amorphous 41ZnO–36SiO$_2$–23WO$_3$ (mol%) was studied in ML-r2SCAN+rVV10 (remark: a learned potential made the glass), where its E-modulus equals 55 GPa.

Within ML-r2SCAN+rVV10, a-Ag$_{21}$Se$_{79}$ (remark: a learned potential made the glass) is found to have an E-modulus of 23.1 GPa.

amorphous Ti76Si24 oxide was studied in ML-r2SCAN+rVV10 (remark: a learned potential made the glass), where its E-modulus equals 99 GPa.

amorphous 68ZnO–16WO$_3$–16GeO$_2$ (mol%) was studied in ML-r2SCAN+rVV10 (remark: a learned potential made the glass), where its E-modulus equals 73 GPa.